# Machine-learning estimates for real and hypothetical materials

Formula  Symmetry  Case  Method  Remark  Result
Hf3Zr3Cu2Au  I4mm  -  ML-r²SCAN  -  ρ(300 K) 37.3 μΩ cm
bcc Na (100) deposited on chalcopyrite AgAlTe2 (110)  -  -  ML-r²SCAN+rVV10  this method failed a lab check  interface separation energy 0.80 J m⁻²
Ru2NbSn  Fm-3m  (110) surface  ML-r²SCAN+rVV10  -  surface energy 1.75 J m⁻²
Ir (111)/single-layer HfSe2 contact  -  -  ML-r²SCAN+rVV10  -  unrelaxed separation energy per unit area 1.15 J m⁻²
Sc in Ru at 400 K  -  -  ML-r²SCAN  -  Gibbs free energy of grain boundary segregation -0.62 eV
junction between AlGaSb (Al fraction 0.25) and In0.0625Al0.1875Ga0.75Sb on a (001) In0.0625Al0.9375Sb substrate  -  -  ML-HSE06+SOC  this method failed a lab check  conduction band discontinuity ΔEc (positive if higher in In0.0625Al0.1875Ga0.75Sb) -0.07 eV
O8SSeSn2  C2/c  -  ML-r²SCAN+D4  -  static dielectric constant κ 18.3
MnNi(SeO3)2  Cmc21  at 300 K  ML-r²SCAN+U  -  isotopically pure lattice thermal conductivity 2.92 W m-1 K-1
molybdenum disilicide-type WSi2 (001)–Fe (110) interface  -  -  ML-r²SCAN+rVV10  this method failed a lab check  work of interfacial separation per unit area 4.29 J m⁻²
FeHg2Se4Sn  Pmn21  temperature: 300 K  ML-r²SCAN+rVV10  -  isotopically pure lattice thermal conductivity 0.49 W m-1 K-1
rutile-type ZnF2 (100)–Mo (110) interface  -  -  ML-r²SCAN+rVV10  this method failed a lab check  work of interfacial separation per unit area 1.60 J m⁻²
ordered Ga0.875In0.125P  F-43m  In hopping between interstitial positions, ion charge: 3, path: the easiest  ML-HSE06 on a learned potential's paths  -  migration energy barrier 0.91 eV
Nb2MnPd  P4/mmm  -  ML-r²SCAN  -  ħω_p 4.71 eV
In(101) on TiAl-ended Ti3AlN(001) (antiperovskite structure)  -  -  ML-r²SCAN+rVV10  this method failed a lab check  work of interfacial separation per unit area 2.01 J m⁻²
InO3Sc  Pnma  (100) face, from the bulk band edges  ML-HSE  -  ionization potential 7.30 eV
La3Nb3O16Sn2  C2/c  point defect Nb(i)  ML-DD-RSH-CAM  further charges may be stable  trap level Et − Ev (+/0) 4.85 eV
B-type pentoxide-type Nb2O5 (100)–Ba (110) interface  -  -  ML-r²SCAN+rVV10  this method failed a lab check  work of interfacial separation per unit area 2.18 J m⁻²
Ge3H3O6Tm  R3m  -  ML-r²SCAN  without LO-TO splitting  highest optical phonon frequency at Γ 2846 cm⁻¹
Al2La3Se7  P3  -  ML-r²SCAN+rVV10  -  formation energy from the elements -1.81 eV/atom
HfKO4Sc  Pmma  (001) face  ML-r²SCAN  -  ionization potential 3.88 eV
PbRe/a-ZrO2 gate stack, with 4.5 O/nm² at the interface  -  -  ML-r²SCAN  a learned potential made the glass; this method failed a lab check  effective work function of the metal on the dielectric 4.52 eV
SmAgWO5  P212121  -  ML-r²SCAN  -  formation energy from the elements -2.44 eV/atom
Na8As2S  I4mm  -  ML-r²SCAN  -  mh* 1.27 m_0
a-Hf17S23Se60  -  -  ML-r²SCAN+rVV10  a learned potential made the glass  modulus of elasticity in tension 22.4 GPa